Every entry in this file is a machine-learned estimate of what the listed functional would return, not a calculated or measured result. Some random noise has been added.

At the ML-hybrid DFT (HSE06) level, the pair binding energy (neutral pair from neutral constituents, > 0 is attractive) for the (Zr$_{\mathrm{i}}$–H$_{\mathrm{N}}$) defect complex in beta-Si$_{3}$N$_{4}$ is about 2.60 eV.
System: Sn on In's site next to interstitial Ru in bixbyite In2O3 (Ia-3); functional: ML-hybrid DFT (HSE06); pairing energy for neutral defects (> 0 is attractive): -0.5 eV.
For a complex of Br replacing O and Sr replacing La in hexagonal lanthanum oxide (P3̄m1, trigonal), the binding energy for neutral defects (isolated defects minus complex) expected from ML-hybrid DFT (HSE06) is about 4.26 eV.
For La on Zn's site next to interstitial Na in zinc-blende ZnS (F-43m), ML-hybrid DFT (HSE06) gives the pairing energy for neutral pair from neutral constituents (energy released on pairing) as 0.2 eV.
For the binding energy Eb (isolated defects minus complex) for neutral defects for the gold-silicon pair (Au_{i}–Si_{O}) in monoclinic HfO2, the ML-hybrid DFT (HSE06) value is 1.8 eV.
Within the ML-hybrid DFT (HSE06) approximation, the binding energy (neutral pair from neutral constituents, > 0 is attractive) for a Br–N defect pair (Br_{O}–N_{O}) in rutile SnO2 (P42/mnm, tetragonal) takes the value 1.6 eV.
Our ML-hybrid DFT (HSE06) estimate of the pair binding energy (neutral defects, positive if bound) for a nearest-neighbor Te_O–Zn_In pair in cubic In2O3 is 2.37 eV.
The short answer is that the ML-hybrid DFT (HSE06) binding energy Eb (energy cost of separating the pair) for neutral pair from neutral constituents for interstitial Cl next to interstitial Mo in 2H-WSe2 (P63/mmc) is 2.3 eV.
